Properties predicted by machine learning for known or invented materials.

Crystal	Symmetry	Method	Universal anisotropy index
Tm2ScInO6	P21/c	ML-r2SCAN meta-GGA	0.20
LaZr$_{2}$S$_{4}$	Cmcm	ML-r2SCAN meta-GGA	0.6
Sr$_{4}$CdF$_{10}$	I4/m	ML-r2SCAN+U	0.10
AlZn3FeSb	C2	ML-r2SCAN meta-GGA	0.9
Mg$_{3}$Hg$_{2}$Te$_{5}$	Imm2	ML-r2SCAN+rVV10	1.0
TaCoRuZn	R-3m	ML-r2SCAN meta-GGA	0.4
HoNiLa$_{2}$	Amm2	ML-r2SCAN meta-GGA	0.5
PdTiF$_{6}$	R-3	ML-r2SCAN meta-GGA	5
Zr$_{4}$Al$_{5}$Si$_{6}$Ag$_{2}$Au	Cm	ML-r2SCAN meta-GGA	0.3
Ag$_{3}$TiTe$_{4}$	Cmmm	ML-r2SCAN+rVV10	0.9
YHf2La3N6	P1	ML-r2SCAN meta-GGA	0.05
Bi$_{2}$O(SeO$_{4}$)(TeO$_{3}$)	P-1	ML-r2SCAN meta-GGA	1.5
Y$_{2}$Li$_{17}$S$_{3}$	P-3	ML-r2SCAN meta-GGA	3
Rh$_{2}$AuLa$_{4}$	C2/m	ML-r2SCAN meta-GGA	1.0
Ge5Se6	C2/m	ML-r2SCAN meta-GGA	1.0
Sr$_{2}$RhN$_{2}$	I4/mmm	ML-r2SCAN meta-GGA	0.6
Mg16Zr4Nb2Os7	Cmmm	ML-r2SCAN meta-GGA	0.7
Ag$_{3}$PdF$_{7}$	Cm	ML-r2SCAN meta-GGA	1.8
YAl$_{3}$(BO$_{3}$)$_{4}$	C2/c	ML-r2SCAN meta-GGA	0.7
VAuZn$_{4}$	F-43m	ML-r2SCAN meta-GGA	0.15
Cd$_{3}$SeO$_{6}$	R-3	ML-r2SCAN meta-GGA	0.6
Sc2Mo2Zn2C	C2/m	ML-r2SCAN meta-GGA	0.7
MgZn7B8O20	P-1	ML-r2SCAN meta-GGA	1.2
TiFePd$_{6}$	P4/mmm	ML-r2SCAN meta-GGA	0.8
Sc$_{3}$Zn$_{2}$Ga	P-3m1	ML-r2SCAN meta-GGA	1.6
La$_{4}$CoIr	C2/m	ML-r2SCAN meta-GGA	3
HfZr$_{2}$N$_{4}$	Cmcm	ML-r2SCAN meta-GGA	0.5
Ba$_{5}$Te$_{2}$Pd$_{3}$S$_{30}$	P3m1	ML-r2SCAN+rVV10	0.5
Sc$_{2}$CuZn$_{16}$	R3m	ML-r2SCAN meta-GGA	0.06
NH$_{4}$AsO$_{2}$	P2$_{1}$/c	ML-r2SCAN+rVV10	1.7
Sr3Ni2Sn3	C2/m	ML-r2SCAN meta-GGA	1.2
Y$_{2}$Zr$_{12}$Al$_{3}$Ni$_{2}$N$_{5}$	P4mm	ML-r2SCAN meta-GGA	0.14